Surrogate-model predictions

## hexagonal ScB2(10-11) on monoclinic BaBiO3(111)
ML-predicted r2SCAN+rVV10 results
remark: this method failed a lab check: work of separation
interfacial work of separation: 4.18 J/m^2

## orthorhombic AlGaN2(010) [wurtzite (10-10)] on orthorhombic Ca2Si(001)
ML-predicted r2SCAN+rVV10 results
interfacial work of separation: 1.64 J/m^2

## cubic ZnS(110) on pyrochlore Gd2Sn2O7(110)
ML-predicted r2SCAN+rVV10 results
interfacial work of separation: 0.77 J/m^2

## cubic InSb(110) on trigonal BiPO4(10-10)
ML-predicted r2SCAN+rVV10 results
interfacial work of separation: 0.41 J/m^2